Machine-learning estimates, not calculations

Q: What does surrogate hybrid DFT (HSE06) give for an interstitial F atom complexed with a N dopant on an O site in cubic Y₂O₃?
A: The association energy (Fermi energy at the conduction band edge, energy released on pairing) is -0.18 eV.

Task: estimate the estimated DFT (r2SCAN) result for Fe migration by the vacancy mechanism in Ge in Fd-3m (diamond-cubic, on Ge's site, paired with a vacancy of Ge, charge 0).
Answer: migration barrier 0.92 eV

Q: What does ML-hybrid DFT (HSE06) give for a Sc dopant on a Ga site complexed with a C dopant on an As site in GaAs?
A: The association energy (C(As)⁻ + Sc(Ga)⁰ -> (C(As)-Sc(Ga))⁻, energy released on pairing) is 0.19 eV.

Task: estimate the surrogate hybrid DFT (HSE06) result for an interstitial Cu atom complexed with an interstitial Cu atom in diamond (C).
Answer: association energy (Cuᵢ⁰ + Cuᵢ⁰ -> (Cuᵢ-Cuᵢ)⁰, energy released on pairing) 2.03 eV

Q: What does ML-estimated hybrid DFT (HSE06) give for an Y dopant on a Ga site complexed with a Hf dopant on a Ga site in GaP?
A: The association energy (Hf(Ga)⁺ + Y(Ga)⁰ -> (Hf(Ga)-Y(Ga))⁺, energy released on pairing) is 0.04 eV.

Q: What does ML-estimated hybrid DFT (HSE06) give for an interstitial Mn atom complexed with an interstitial H atom in GaN?
A: The association energy (Hᵢ⁺ + Mnᵢ⁺ -> (Hᵢ-Mnᵢ)²⁺, energy released on pairing) is 0.27 eV.

Q: What does estimated hybrid DFT (HSE06) give for Ga on Al's site next to interstitial H in rhombohedral LaAlO3 in R-3c (remark: shallow levels aren't counted)?
A: The (+/−) defect level above the top of the valence band is 4.27 eV.

Q: What does ML-hybrid DFT (HSE06) give for a S dopant on a C site complexed with a S dopant on a C site in 4H-SiC in P6₃mc?
A: The association energy (S(C)⁰ + S(C)⁺ -> (S(C)-S(C))⁺, energy released on pairing) is 0.33 eV.

Task: estimate the ML-predicted hybrid DFT (HSE06) result for an interstitial N atom complexed with a Ge dopant on a Zr site in m-ZrO₂ (remark: shallow levels aren't counted).
Answer: (2−/4−) defect level above the top of the valence band 4.29 eV

Q: What does ML-estimated hybrid DFT (HSE06) give for interstitial Au (Auᵢ) diffusion in ordered Si₀.₅Ge₀.₅ in F4̄3m (ordered zinc-blende, neutral)?
A: The migration barrier is 0.51 eV.

Q: What does surrogate hybrid DFT (HSE06) give for an interstitial Mn atom complexed with a Zr dopant on an Al site in corundum (Al₂O₃)?
A: The association energy (Zr(Al)⁺ + Mnᵢ⁴⁺ -> (Zr(Al)-Mnᵢ)⁵⁺, energy released on pairing) is -1.53 eV.

Q: What does ML-predicted DFT (r2SCAN) give for interstitial Ge (Geᵢ) diffusion in AlN (+2 charge state)?
A: The migration barrier is 1.19 eV.

Task: estimate the ML-estimated hybrid DFT (HSE06) result for a Si dopant on an In site complexed with an O antisite on the Ga site in InGaZnO₄ in P2/m (an ordered alloy).
Answer: association energy (Fermi energy at mid-gap, energy released on pairing) 0.21 eV

Task: estimate the surrogate hybrid DFT (HSE06) result for diffusion of F-site O via F vacancies in YF₃ in Pnma (orthorhombic, -2 charge state).
Answer: migration barrier 1.52 eV

Q: What does ML-estimated DFT (r2SCAN) give for interstitial S (Sᵢ) diffusion in SnO₂ in P4₂/mnm (rutile, neutral)?
A: The migration barrier is 0.74 eV.

Q: What does ML-predicted hybrid DFT (HSE06) give for an interstitial N atom complexed with a B dopant on a Si site in alpha-quartz SiO₂ (remark: shallow levels aren't counted)?
A: The (+/0) defect level above the top of the valence band is 2.09 eV.